Properties predicted by machine learning for known or invented materials (not calculations):

Q: What does ML-r2SCAN meta-GGA give for C$_{11}$H$_{24}$N$_2$O$_4$ in Pmm2, orthorhombic?
A: The net magnetic moment is 0.001 μB per atom.

Q: What does ML-r²SCAN+rVV10 give for Ga4Sb3P in P3m1?
A: The net magnetic moment is 0.000 μB per atom.

Task: estimate the ML-r2SCAN meta-GGA result for LaPtRhSi$_2$ in I$\bar{4}$m2, tetragonal.
Answer: net magnetic moment 0.024 μB per atom

Q: What does ML-r2SCAN meta-GGA give for Al$_2$CuPdPb$_2$F$_{13}$ in P4/nmm, tetragonal?
A: The net magnetic moment is 0.000 μB per atom.